At the ML-HSE level, the Ag_Zn defect in Zn4In2Ag2SeS7 (P-3m1, trigonal) (remark: further charges may be stable) shows a (0/-) level relative to the valence band maximum of 0.15 eV.
At the ML-r2SCAN+U level, Gd2Mo3O12 (Pba2) (remark: without LO-TO splitting) shows a top zone-centre optical mode of 993 cm-1.
At the ML-r²SCAN level, NaLa2YbScO10 (P-1, triclinic) shows a hole mass of 5.5 m_e.
At the ML-HSE level, Ca3Sc2Si3O12 garnet shows a predicted bandgap energy of 6.30 eV.
At the ML-r2SCAN+rVV10 level, monolayer WSSe (S side down) on Sb(01-12) shows an unrelaxed work of separation W_sep of 0.35 J m-2.
At the ML-r2SCAN on a learned potential's paths level, migration of the calcium vacancy in CaGe2O5 (C2/c, monoclinic) (ion charge: 2, path: the easiest) shows a migration energy barrier of 3.36 eV.
At the ML-HSE06, on the structure from r2SCAN level, Sr3Rh(CN)3 (P63/m, hexagonal) shows an electronic contribution to the relative permittivity at the HSE06 level of 5.21.
According to ML-r2SCAN+rVV10 with HSE06 band edges, fcc Au(111) on a rhombohedral BaSiF6(10-10) substrate (remark: this method failed a lab check) has a φBn of 4.71 eV.
At the ML-r²SCAN level, SrNiIrZn intermetallic (R3m, rhombohedral) shows a plasma energy of 3.66 eV.
According to ML-r2SCAN+rVV10, silver bismuth telluride (AgBi3Te5) (C2/m, monoclinic) has a hole mass of 0.323 m_e.
At the ML-r2SCAN+rVV10 level, yttrium platinum silicide (YPt2Si2) (P4/nmm, tetragonal) shows a predicted bandgap energy of 0.00 eV.
According to ML-r2SCAN with hybrid band edges, Al0.7B0.3O1.5/In2AsP (remark: a learned potential made the glass; this method failed a lab check) has a conduction band discontinuity (insulator relative to the semiconductor) of 3.89 eV.
According to ML-r2SCAN+rVV10, the Cd2GaAsS2(010) surface (Pmn21, orthorhombic) has a surface energy γ of 0.53 J m-2.
At the ML-r²SCAN level, a dilute Al solute in Zr (P6/mmm) shows an E_sol relative to the pure solute element of -0.75 eV.
According to ML-r2SCAN+rVV10, Ta2Se/MoSe2 monolayer has an unrelaxed work of separation W_sep of 0.35 J m-2.
At the ML-r2SCAN+rVV10 level, monoclinic Cu2SnS3(010) deposited on cubic PbSe(111) (remark: this method failed a lab check) shows a work of separation of 0.43 J m-2.